| compound | space group | system | method | result |
|---|---|---|---|---|
| TlYCdO3 | Cmcm, #63 | - | ML-r2SCAN+rVV10 | lattice contribution to the thermal conductivity at room temperature (directional average, single isotope per element, r2SCAN + BTE) 2.5 W/(m·K) |
| AgSeO4 | P-1, #2 | at 300 K | ML-r²SCAN | lattice thermal conductivity without isotope scattering 2.3 W/(m·K) |
| K3SI | Pm-3m | - | ML-r²SCAN | lattice contribution to the thermal conductivity at room temperature (directional average, single isotope per element, r2SCAN + BTE) 0.8 W/(m·K) |
| RbThTlTe3 | C222, #21 | - | ML-r²SCAN | lattice contribution to the thermal conductivity at room temperature (directional average, single isotope per element, r2SCAN + BTE) 0.5 W/(m·K) |
| Nd3Ga5Se9O3 | Pbca, #61 | at 300 K | ML-r²SCAN | lattice thermal conductivity without isotope scattering 1.3 W/(m·K) |
| ordered ZnTe0.25S0.75 | P3m1, #156 | at 300 K | ML-r2SCAN+rVV10 | lattice thermal conductivity without isotope scattering 12 W/(m·K) |
| double perovskite Sr2CoNbO6 | Fm-3m, #225 | at 300 K | ML-r2SCAN+U | lattice thermal conductivity without isotope scattering 9 W/(m·K) |
| ordered Sn0.5Ge0.5Se | Pm, #6 | - | ML-r2SCAN+rVV10 | lattice contribution to the thermal conductivity at room temperature (directional average, single isotope per element, r2SCAN + BTE) 2.2 W/(m·K) |
| Ba2HfSnO6 | P-1, #2 | at 300 K | ML-r²SCAN | lattice thermal conductivity without isotope scattering 4 W/(m·K) |
| BeGeSbP | Cc, #9 | - | ML-r²SCAN | lattice contribution to the thermal conductivity at room temperature (directional average, single isotope per element, r2SCAN + BTE) 37 W/(m·K) |
| Al2AsN | P-4m2, #115 | at 300 K | ML-r²SCAN | lattice thermal conductivity without isotope scattering 60 W/(m·K) |
| ordered Hg0.4Cd0.6Se | Cmc21, #36 | - | ML-r2SCAN+rVV10 | lattice contribution to the thermal conductivity at room temperature (directional average, single isotope per element, r2SCAN + BTE) 0.6 W/(m·K) |